A fitted model's guesses for materials that may not exist:

triclinic CaSr₃P₅N₁₁ [P-1, no. 2] | ML-hybrid DFT (HSE06) | electronic permittivity: 3.97
NaLiZn2Al(PO4)3 [Iba2] | ML-DFT (r2SCAN) | electronic permittivity: 2.66
Sr2La12PdO25 [Ibam] | ML-r2SCAN and HSE06 | electronic permittivity: 4.28
monoclinic HfInCuS₃ [P2₁/m, no. 11] | ML-DFT (r2SCAN) | electronic permittivity by r2SCAN: 8.9
AlZrNbO6 [P321] | ML-DFT (r2SCAN) | electronic permittivity: 4.84
rhombohedral Ru₂Cs₆N₆O₁₇ [R-3, no. 148] | ML-hybrid DFT (HSE06) | electronic permittivity: 2.71
tetragonal InGaZnSe₄ [I-4, no. 82] | ML-DFT (r2SCAN) | electronic permittivity: 6.75
orthorhombic GaHoSr₂Se₅ [Cmc2₁, no. 36] | ML-DFT (r2SCAN) | electronic permittivity by r2SCAN: 6.08
orthorhombic PdZnCsF₅ [Imma, no. 74] | ML-hybrid DFT (HSE06) | electronic permittivity: 2.50
triclinic AlLu₂P₆N₉O₆ [P-1, no. 2] | ML-r2SCAN and HSE06 | electronic permittivity: 3.56
orthorhombic Al₄CaO₇ [Cmcm, no. 63] | ML-r2SCANh | electronic permittivity: 2.61
BeCd7Te8 [F-43m] | ML-r2SCAN and r2SCAN+rVV10 | electronic permittivity: 7.55
CaCdW2O8 [I-4] | ML-r2SCAN and r2SCAN+rVV10 | electronic permittivity: 3.98
tetragonal CdGd₂Li₃O₈ [I4₁/a, no. 88] | ML-r2SCAN and HSE06 | electronic permittivity: 3.87
double perovskite CoCa₂TeO₆ | ML-hybrid DFT (HSE06) | electronic permittivity: 3.76
tetragonal CdBaO₂ [I-42d, no. 122] | ML-hybrid DFT (HSE06) | electronic permittivity: 3.95
orthorhombic CsH₂VO₄ [Fdd2, no. 43] | ML-DFT (r2SCAN) | electronic permittivity: 2.66
trigonal Dy₂O₂Se [P-3m1, no. 164] | ML-DFT (r2SCAN) | electronic permittivity by r2SCAN: 5.16
triclinic TiInCoSe₃ [P-1, no. 2] | ML-r2SCAN and PBEsol+U | electronic permittivity: 18.6
tetragonal MgTl₂SiS₄ [I-42m, no. 121] | ML-hybrid DFT (HSE06) | electronic permittivity: 6.15
rhombohedral ThSrN₂ [R-3m, no. 166] | ML-r2SCANh | electronic permittivity: 6.52
EuTiO3Cl [C2/m] | ML-hybrid DFT (HSE06) | electronic permittivity: 4.18
rhombohedral AgGdO₂ [R-3m, no. 166] | ML-r2SCAN and HSE06 | electronic permittivity: 4.22
monoclinic HoO₂H₂Cl [P2₁/m, no. 11] | ML-DFT (r2SCAN) | electronic permittivity: 3.33
cubic TiSr₂SiO₆ [Fm-3m, no. 225] | ML-hybrid DFT (HSE06) | electronic permittivity: 4.40
YInSiO4 [Pnma] | ML-hybrid DFT (HSE06) | electronic permittivity: 3.93
Zn3CoHgTe5 [I-4m2] | ML-DFT (r2SCAN) | electronic permittivity by r2SCAN: 9.3
MgSb2Se4 [C2/m] | ML-r2SCAN and r2SCAN+rVV10 | electronic permittivity: 9.5
SrAgF4 [R3] | ML-DFT (r2SCAN) | electronic permittivity: 2.85
Na2Ti4O9 [P31c] | ML-DFT (r2SCAN) | electronic permittivity: 4.55
tetragonal IrFr₂F₆ [P4₂/mnm, no. 136] | ML-r2SCAN0 | electronic permittivity: 2.21
Ba17HgGe6Te6Se2 [P2/c] | ML-DFT (r2SCAN) | electronic permittivity by r2SCAN: 9.0